Neural-network predictions (not simulated directly):

* rock-salt HoN: ML-DFT (r2SCAN) (remark: without LO-TO splitting) highest zone-center phonon 187 cm-1
* rhombohedral GaSeTeY [R3m]: ML-r2SCAN+rVV10 (remark: without LO-TO splitting) highest zone-center phonon 197 cm-1
* Y2CoTiO6 [P21/c]: ML-r2SCAN+U (remark: without LO-TO splitting) highest zone-center phonon 687 cm-1
* orthorhombic CEu₂N₁₀Si₅Sr [Pmn2₁]: ML-DFT (r2SCAN) (remark: without LO-TO splitting) highest zone-center phonon 1757 cm-1
* triclinic zirconium tin oxide (Zr₃SnO₈) [P1]: ML-r2SCANh (remark: without LO-TO splitting) highest zone-center phonon 757 cm-1
* orthorhombic Al₂BaS₂Se₂ [Cccm]: ML-r2SCAN+rVV10 (remark: without LO-TO splitting) highest zone-center phonon 487 cm-1
* Na4VHO5 [P31m]: ML-DFT (r2SCAN) (remark: without LO-TO splitting) highest zone-center phonon 2875 cm-1
* rhombohedral cesium holmium telluride (CsHoTe₂) [R-3m]: ML-r2SCAN+rVV10 (remark: without LO-TO splitting) highest zone-center phonon 149 cm-1
* tetragonal magnesium indium chromium oxide (MgInCrO₄) [P4₁22]: ML-r2SCAN+U (remark: without LO-TO splitting) highest zone-center phonon 675 cm-1
* tetragonal manganese chromium tantalum oxide (MnCrTaO₆) [P4₂nm]: ML-r2SCAN+U (remark: without LO-TO splitting) highest zone-center phonon 837 cm-1
* orthorhombic Al₂CsO₉ScTi₂ [Fdd2]: ML-r2SCANh (remark: without LO-TO splitting) highest zone-center phonon 928 cm-1
* tetragonal lithium yttrium oxide (LiYO₂) [I-42d]: ML-hybrid DFT (HSE06) (remark: without LO-TO splitting) highest zone-center phonon 608 cm-1
* Co2CuC [Pm]: ML-DFT (r2SCAN) (remark: without LO-TO splitting) highest zone-center phonon 781 cm-1
* hexagonal barium tungsten oxide (BaWO₄) [P-6]: ML-hybrid DFT (HSE06) (remark: without LO-TO splitting) highest zone-center phonon 936 cm-1
* Cr2(C2O4)(HPO4)2·2H2O [P-1]: ML-r2SCAN+U+rVV10 (remark: without LO-TO splitting) highest zone-center phonon 3538 cm-1
* orthorhombic BiCaO₆SbSr [P222]: ML-r2SCANh (remark: without LO-TO splitting) highest zone-center phonon 696 cm-1
* trigonal platinum gallium selenide (PtGaSe₃) [P-3m1]: ML-DFT (r2SCAN) (remark: without LO-TO splitting) highest zone-center phonon 269 cm-1
* monoclinic AsCdK₄P [P2₁/m]: ML-DFT (r2SCAN) (remark: without LO-TO splitting) highest zone-center phonon 290 cm-1
* Sr6NiRu2O12 [C2/m]: ML-r2SCAN+U (remark: without LO-TO splitting) highest zone-center phonon 773 cm-1
* triclinic NaO₆TmWZn [P1]: ML-r2SCANh (remark: without LO-TO splitting) highest zone-center phonon 870 cm-1
* monoclinic Ag₂Ga₂O₃S [C2]: ML-r2SCAN+rVV10 (remark: without LO-TO splitting) highest zone-center phonon 700 cm-1
* triclinic yttrium bismuth scandium sulfide (YBiSc₂S₆) [P1]: ML-r2SCAN+rVV10 (remark: without LO-TO splitting) highest zone-center phonon 345 cm-1
* Mg7GaV8O16 [P-1]: ML-hybrid DFT (HSE06) (remark: without LO-TO splitting) highest zone-center phonon 596 cm-1
* tetragonal barium strontium tungsten oxide (Ba₂SrWO₆) [I4/m]: ML-r2SCAN+U (remark: without LO-TO splitting) highest zone-center phonon 813 cm-1
* Sm6CrO12 [R-3]: ML-DFT (r2SCAN) (remark: without LO-TO splitting) highest zone-center phonon 684 cm-1
* rhombohedral radium technetium oxide (RaTcO₃) [R-3]: ML-DFT (r2SCAN) (remark: without LO-TO splitting) highest zone-center phonon 688 cm-1
* rhombohedral B₂MgN₂ [R-3m]: ML-DFT (r2SCAN) (remark: without LO-TO splitting) highest zone-center phonon 1076 cm-1
* orthorhombic BeCa₄O₂₅Si₁₀ [Cmme]: ML-DFT (r2SCAN) (remark: without LO-TO splitting) highest zone-center phonon 1238 cm-1
* pyrochlore Hf₂O₇Pr₂: ML-DFT (r2SCAN) (remark: without LO-TO splitting) highest zone-center phonon 767 cm-1
* tetragonal thallium copper nickel fluoride (Tl₂CuNiF₆) [P4/mmm]: ML-r2SCAN+U (remark: without LO-TO splitting) highest zone-center phonon 453 cm-1
* tetragonal rubidium indium gold bromide (Rb₂InAuBr₆) [I4/mmm]: ML-r2SCAN+rVV10 (remark: without LO-TO splitting) highest zone-center phonon 247 cm-1
* rhombohedral strontium calcium chromium oxide (SrCa₅Cr₂O₁₂) [R3]: ML-hybrid DFT (HSE06) (remark: without LO-TO splitting) highest zone-center phonon 844 cm-1